Rough figures, taken from calculations and perturbed at random.

In this work, the ΔSBH for electrons for B at void site 1 (no neighbors) in the film of an a-Ti₀.₅₀(Si,Ge)0.50/Si₀.₅Ge₀.₅ contact (wide sample 8) at the approximate HSE06+SOC level is 0.07 eV.
Based on approximate HSE06 (VASP, unrelaxed, k points: 2), the ΔSBH for electrons for gallium substituted for germanium on the film side of the interface between amorphous Ti₀.₅₀(Si,Ge)0.50 and the Si₀.₅Ge₀.₅ substrate (sample 13, site 1, surrounded by 5 Ti and 1 Ge) is estimated at 0.05 eV.
Approximate r2SCAN (VASP, relaxed) predicts the ΔSBH for electrons for Si₀.₅Ge₀.₅ contacted by amorphous Ti₀.₅₀(Si,Ge)0.50 (wide sample 1) with S in place of Ge at site 8 of plane 3 (neighboring atoms: 3 Ge, 1 Si) to be about -0.36 eV.
Density functional theory with approximate r2SCAN (VASP, relaxed, k points: 6, spin orbit: False) puts the ΔSBH for electrons for a substitutional indium impurity at the a-Ti₀.₅₀(Si,Ge)0.50-on-Si₀.₅Ge₀.₅ contact (sample 17, atomic plane 4, Si site 1, first shell of 2 Ge and 2 Si) at about 0.38 eV.
With approximate r2SCAN (VASP, relaxed), the ΔSBH for electrons for P substituting for Si in plane 4 (site 2, 4 Si neighbors) at the a-Co₀.₅₀Si₀.₅₀/Si interface, sample 1 is about -0.67 eV.
Within approximate r2SCAN (Ansatz, on VASP's structure, k points: 4), the ΔSBH for electrons for P substituting for Si in plane 4 (site 1, 4 Si neighbors) at the a-Ti₀.₃₃Si₀.₆₇/Si interface, sample 3 comes to about -1.0 eV.
The approximate r2SCAN (Ansatz, on VASP's structure, k points: 4) value of the ΔSBH for electrons for a-Ti₀.₅₀(Si,Ge)0.50/Si₀.₅Ge₀.₅ (contact sample 9, dopant: As on Ge, plane 5, site 3, NN: 3 Ge, 1 Si) is about -0.8 eV.
Our approximate r2SCAN (Ansatz, on VASP's structure) estimate of the ΔSBH for electrons for B for Si in plane 2 (site 2, with 4 Si as neighbours) at a contact of amorphous Ni0.50Si0.50 on Si, sample 3 is about 0.29 eV.
We report the approximate HSE06+SOC ΔSBH for electrons for P in a void of the film (site 3, with 5 Pt and 3 Si as neighbours) at a contact of amorphous Pt0.50Si0.50 on Si, sample 3 (remark: the film changed) as -0.26 eV.
Note that the approximate r2SCAN (VASP, unrelaxed, k points: 2) ΔSBH for electrons for P for Si in plane 2 (site 2, with 4 Si as neighbours) at a contact of amorphous Ni0.50Si0.50 on Si, sample 2 is -0.34 eV.
If you need the ΔSBH for electrons for Al substituting for Si in plane 2 (site 1, 4 Si neighbors) at the a-Mo₀.₃₃Si₀.₆₇/Si interface, sample 1, approximate r2SCAN (VASP, relaxed, force limit: 0.01) gives about 0.20 eV.
Entry for P substituting for Si in plane 1 (site 1, 4 Si neighbors) at the a-Ti₀.₃₃Si₀.₆₇/Si interface, sample 3: approximate HSE06 (VASP, unrelaxed, k points: 2) ΔSBH for electrons = about -0.5 eV.
Next is Sn-doped a-Ti₀.₅₀Si₀.₅₀/Si contact sample 16 (dopant on Si site 4, layer 2, coordination: 3 Ti + 3 Si), where approximate HSE06+SOC puts the ΔSBH for electrons at 0.0 eV.
[approximate HSE06+SOC] The ΔSBH for electrons for wide sample 3 of an amorphous Ti₀.₅₀Si₀.₅₀ contact on Si with Al at interstitial site 1 of the film (neighbours: 2 Ti, 6 Si) is 0.0 eV.
We report the approximate r2SCAN (VASP, unrelaxed) ΔSBH for electrons for wide sample 1 of the contact of amorphous Ti₀.₅₀Si₀.₅₀ on silicon with Si replaced by As at plane 5, site 1 (4 Si neighbours) as about -0.19 eV.
